Surrogate-model predictions

- TiAl(001) on top of Mg2PN3(100): ML-r²SCAN+rVV10 (remark: this method failed a lab check: work of separation) work per unit area to separate the interface into two free surfaces 2 J m⁻²
- interface between Co(0001) and B-ended rhombohedral MoB2-structured MoB2(0001): ML-r²SCAN+rVV10 (remark: this method has passed no lab check, and failed one on pairs that react) reversible work per unit area to separate the interface into two free surfaces 4.6 J m⁻²
- CoSn(0001) on top of Hf2S(10-10): ML-r²SCAN+rVV10 work per unit area to separate the interface into two free surfaces 3 J m⁻²
- BaPdS2(110) on top of SiC(111)B (F-43m): ML-r²SCAN+rVV10 work per unit area to separate the interface into two free surfaces 1.3 J m⁻²
- LaScO3(001) on top of WSe2(0001): ML-r²SCAN+rVV10 work per unit area to separate the interface into two free surfaces 0.4 J m⁻²
- Cmcm ZrSi2(021) on Fm-3m CeO2(110): ML-r²SCAN+rVV10 (remark: this method failed a lab check: work of separation) work per unit area to separate the interface into two free surfaces 1.4 J m⁻²
- PdSi(011) on top of Th3N4(0001): ML-r²SCAN+rVV10 (remark: this method failed a lab check: work of separation) work per unit area to separate the interface into two free surfaces 2 J m⁻²
- Ti3SiC2(0001) on top of 4H SiC(0001)A: ML-r²SCAN+rVV10 (remark: this method failed a lab check: work of separation) work per unit area to separate the interface into two free surfaces 5.4 J m⁻²
- interface between CuPd(110) and CuAl2-structured Ta2Si(101): ML-r²SCAN+rVV10 (remark: this method has passed no lab check, and failed one on pairs that react) reversible work per unit area to separate the interface into two free surfaces 4.3 J m⁻²
- ZrW2(110) on top of K3Sb(0001): ML-r²SCAN+rVV10 (remark: this method failed a lab check: work of separation) work per unit area to separate the interface into two free surfaces 1.2 J m⁻²
- ScB2(11-20) on top of LiBr(100): ML-r²SCAN+rVV10 (remark: this method failed a lab check: work of separation) work per unit area to separate the interface into two free surfaces 0.6 J m⁻²
- Rh(100) on top of GaP(111)A: ML-r²SCAN+rVV10 (remark: this method failed a lab check: work of separation) work per unit area to separate the interface into two free surfaces 3.2 J m⁻²
- Ni3Sn4(100) on top of TaN(10-10) (P-62m): ML-r²SCAN+rVV10 work per unit area to separate the interface into two free surfaces 3.9 J m⁻²
- MoP2(010) on top of PmPo(100): ML-r²SCAN+rVV10 work per unit area to separate the interface into two free surfaces 1.4 J m⁻²
- Pt(100) on top of BaMg2As2(0001): ML-r²SCAN+rVV10 (remark: this method failed a lab check: work of separation) work per unit area to separate the interface into two free surfaces 2.7 J m⁻²
- AcH2(110) on top of TaO2(110): ML-r²SCAN+rVV10 work per unit area to separate the interface into two free surfaces 1.5 J m⁻²